Read every value below as a machine-learned estimate of what the stated method would give, not as a calculation or measurement. Some random noise has been added.

In estimated HSE06, the total complex binding energy (summed formation energies of the neutral constituents minus that of the neutral cluster) associated with the SiZnV cluster in diamond-cubic Ge (Fd-3m) is about 0.9 eV.
Estimated HSE06 predicts the pairing energy (energy released on pairing) for neutral defects for a substitutional gold atom adjacent to a substitutional boron atom (Au_Ge–B_Ge) in Ge to be about 0.4 eV.
The table lists the estimated HSE06 binding energy of the complex (neutral defects, energy released on pairing) for Nb at an interstitial site neighboring Nb at an interstitial site in diamond-cubic germanium (Fd-3m) as about 1.76 eV.
For interstitial O trapped by a monovacancy with one S substituted in its first shell in diamond cubic elemental silicon (Fd-3m), estimated HSE06 gives the interstitial detachment energy (cost of moving the added interstitial far from the cluster, all species neutral) as 3.0 eV.
Evaluating the total cluster binding energy for a vacancy whose nearest neighbours include one As and three Ga in Si (remark: all defects neutral) with estimated HSE06 gives about 5.37 eV.
